Estimates for ideal, clean interfaces

Q: What does ML-predicted r2SCAN+rVV10 give for Ru (0001) grown on NaO (0001) (remark: this method failed a lab check: work of separation)?
A: The work of separation per unit area is 1.57 J m⁻².

Task: estimate the ML-predicted r2SCAN+rVV10 result for P4/mbm Hf3Si2(100) on Cmcm Pd3Te2(010).
Answer: work of separation per unit area 3.45 J m⁻²

Q: What does ML-predicted r2SCAN+rVV10 give for Cu3Au (110) grown on CuAlS2 (110) (remark: this method failed a lab check: work of separation)?
A: The work of separation per unit area is 1.56 J m⁻².

Q: What does ML-predicted r2SCAN+rVV10 give for Si (110) grown on cubic C (111)?
A: The work of separation per unit area is 4.79 J m⁻².